| Formula | Space group | Method | Interband ε2 (1.5 eV) |
|---|---|---|---|
| Cu$_3$Ge$_5$Sr$_2$ | Ibam | ML-DFT-r2SCAN | 18.3 |
| Cu$_5$Pd$_4$Sb | P$\bar{1}$ | ML-DFT-r2SCAN | 23.3 |
| CoCuIrSe$_4$ | Imma | ML-DFT-r2SCAN | 10.3 |
| AgBa$_2$Bi | Cmcm | ML-r²SCAN+rVV10 | 11.0 |